Surrogate-model predictions

With surrogate r²SCAN+rVV10, we obtain for tin selenide (111) [Cmcm] on top of indium monosulfide (010) an interfacial work of separation of 0.96 J/m^2.

Calculations on Fm-3m Fe3Si(110) on Fm-3m Mg2Si(111) with surrogate r²SCAN+rVV10 (remark: this method failed a lab check: work of separation) yield an interfacial work of separation of 1.68 J/m^2.